These notes report only estimates from a machine-learned model of what the named methods would give, not calculations or measurements. Some random noise has been added.

ML-estimated HSE06 hybrid DFT binding energy of the complex (neutral defects, positive if bound) for a Na–Sn defect pair (Naᵢ–Sn_{Ge}) in quartz-type germanium dioxide: 1.0 eV.
The ML-estimated HSE06 hybrid DFT value of the binding energy (positive if bound) for neutral pair from neutral constituents for a substitutional fluorine impurity at the oxygen site paired with a substitutional silicon impurity at the cerium site in ceria (CeO2) (Fm-3m) is about 1.15 eV.
We report the ML-estimated HSE06 hybrid DFT binding energy of the complex (neutral defects, isolated defects minus complex) for the zinc–lithium complex (Zn_Ga–Li_In) in CuAu-I ordered InGaAs2 (long-range-ordered alloy) as 0.50 eV.
The value we adopt for the ML-estimated HSE06 hybrid DFT E$_b$ (positive if bound) for neutral defects of Ag on Cd's site next to interstitial Al in zinc-blende CdTe (F-43m) is 2.2 eV.
With the ML-estimated HSE06 hybrid DFT functional, the complex binding energy (neutral defects, positive = bound) for a pair made of molybdenum in an interstitial position and platinum in an interstitial position (Mo_i–Pt_i) in bixbyite In2O3 (Ia-3) works out to 1.6 eV.
Our ML-estimated HSE06 hybrid DFT estimate of the binding energy (positive if they attract) (between neutral defects) for a complex of a vacancy on the Zr sublattice and Cl in an interstitial position in monoclinic ZrO$_{2}$ (P2$_{1}$/c, no. 14) is 5.1 eV.
System: the (Al_i–S_O) defect complex in anatase TiO2 (I41/amd); functional: ML-estimated HSE06 hybrid DFT; Eb (neutral defects, positive = bound): -0.1 eV.
